Formula & Symmetry & Case & Method & Remark & Result \\
\hline
Pd2AsTe2 & P6_3/mmc & - & ML-DFT-r2SCAN & - & shear elastic modulus 19 GPa \\
InTm2Na3Se6 & C2/m & Mn substitutional on In & ML-DFT-HSE06 & further charges may be stable; 4f levels left out & (0/−) charge transition level above the VBM 0.6 eV \\
rhombohedral GeTe(11-20) covered by tetragonal SrNb4O6(001) & - & - & ML-r2SCAN+rVV10 with HSE06 band edges & this method failed a lab check & electron Schottky barrier 0.2 eV \\
film of Al0.8Be0.2O1.4 on 4H-SiC & - & - & ML-r2SCAN with hybrid band edges & a learned potential made the glass; this method failed a lab check & electron barrier from 4H-SiC into Al0.8Be0.2O1.4 1.1 eV \\
two-layer La2CCl2 & - & - & ML-r2SCAN+rVV10 & this method failed a lab check & separation work 0.23 J m-2 \\
GaAs0.625P0.1875Sb0.1875/Si0.0625Ge0.9375 on Al0.6875Ga0.3125P(001) & - & - & ML-HSE06 + spin-orbit coupling & this method failed a lab check & electron barrier from GaAs0.625P0.1875Sb0.1875 into Si0.0625Ge0.9375 -0.1 eV \\
Co4BP3 & Pm & - & ML-DFT-r2SCAN & - & plasma frequency 2.7 eV \\
film of Re on 3C-SiC(001) & - & - & ML-DFT-r2SCAN & - & interface energy E_int 2.2 J m-2 \\